Estimated by a model fitted to DFT

| compound | theory | remark | work of separation [J/m²] |
|---|---|---|---|
| I4/mmm MoSi2(110) on I41/amd Sn(110) | surrogate r²SCAN+rVV10 | - | 1.81 |
| Nb$_{5}$N$_{6}$(0001) grown on TbHg(111) | surrogate r²SCAN+rVV10 | - | 3.43 |
| Pm-3m TbHg(100) on Fm-3m Co(100) | surrogate r²SCAN+rVV10 | - | 3.46 |
| P63/mmc Ti(10-10) on Pm-3m ZrIr3(111) | surrogate r²SCAN+rVV10 | - | 5.69 |
| Tl(0001) on NiSi(011) (MnP structure) | surrogate r²SCAN+rVV10 | this method has passed no lab check, and failed one on pairs that react | 1.43 |
| P42/mnm CrO2(101) on Fm-3m LaMg3(110) | surrogate r²SCAN+rVV10 | - | 3.79 |
| Ta(100) grown on Al(110) | surrogate r²SCAN+rVV10 | - | 3.87 |
| Sr$_{2}$NBr(10$\bar{1}$4) grown on CuBr(110) | surrogate r²SCAN+rVV10 | - | 0.77 |
| Ir(111)/Sn-terminated Zr$_{2}$SnC(0001) (211 MAX structure) interface | surrogate r²SCAN+rVV10 | this method has passed no lab check, and failed one on pairs that react | 3.81 |
| FeCo(110) grown on tetragonal PbTiO$_{3}$(210) | surrogate r²SCAN+rVV10 | this method failed a lab check: work of separation | 1.94 |
| VB(010) grown on Ti$_{5}$Si$_{4}$(001) | surrogate r²SCAN+rVV10 | - | 4.88 |
| Pt(111) grown on La$_{2}$O$_{2}$S(0001) | surrogate r²SCAN+rVV10 | this method failed a lab check: work of separation | 1.37 |
| TbAs(100) grown on MgSb$_{2}$O$_{6}$(100) | surrogate r²SCAN+rVV10 | this method failed a lab check: work of separation | 1.59 |
| Fm-3m Cu(110) on I4/mmm Ba2SnO4(001) | surrogate r²SCAN+rVV10 | this method failed a lab check: work of separation | 0.95 |
| Fd-3m MgRh2O4(110) on Pa-3 PtAs2(110) | surrogate r²SCAN+rVV10 | - | 2.26 |
| Fd-3m YIr2(111) on Pm-3m TiIr3(111) | surrogate r²SCAN+rVV10 | - | 4.53 |
| Cs(100) grown on YH$_{2}$(111) | surrogate r²SCAN+rVV10 | - | 0.31 |
| TiSi$_{2}$(010) [Cmcm] grown on ThNi$_{2}$(10$\bar{1}$1) | surrogate r²SCAN+rVV10 | - | 3.69 |
| P4/mmm FePd(001) on P21212 Pd7Se4(010) | surrogate r²SCAN+rVV10 | - | 3.19 |
| TiRu(100) grown on Sc$_{2}$C(0001) | surrogate r²SCAN+rVV10 | - | 3.69 |
| LaSe(100) grown on BaSnO$_{3}$(110) | surrogate r²SCAN+rVV10 | this method failed a lab check: work of separation | 2.51 |
| Cmcm CrB(010) on I-42d AgInSe2(110) | surrogate r²SCAN+rVV10 | this method failed a lab check: work of separation | 2.22 |
| Pm-3m TmMg(100) on P-3m1 CaMg2As2(0001) | surrogate r²SCAN+rVV10 | this method failed a lab check: work of separation | 1.48 |
| ZnO(10$\bar{1}$0) grown on RuSi(100) | surrogate r²SCAN+rVV10 | - | 1.66 |
| P21/m Ir4Si5(100) on P21/m Pt6Si5(001) | surrogate r²SCAN+rVV10 | - | 3.35 |
| HfTe$_{5}$(010) grown on SmSI(0001) | surrogate r²SCAN+rVV10 | this method failed a lab check: work of separation | 0.17 |
| Pnnm NiSb2(010) on P42/mnm ZnF2(100) | surrogate r²SCAN+rVV10 | this method failed a lab check: work of separation | 0.32 |
| NbPd$_{3}$(112) grown on AlF$_{3}$(0001) | surrogate r²SCAN+rVV10 | this method failed a lab check: work of separation | 1.08 |
| Ti$_{8}$C$_{5}$(01$\bar{1}$2) grown on RuO$_{2}$(110) | surrogate r²SCAN+rVV10 | - | 6.51 |
| CuS(0001) grown on Mg$_{2}$Sn(111) | surrogate r²SCAN+rVV10 | this method failed a lab check: work of separation | 1.25 |
| Co$_{2}$MnSi(111) grown on Rh(110) | surrogate r²SCAN+rVV10 | - | 4.86 |
| TiNiSn(110) grown on PtP$_{2}$(110) | surrogate r²SCAN+rVV10 | - | 3.35 |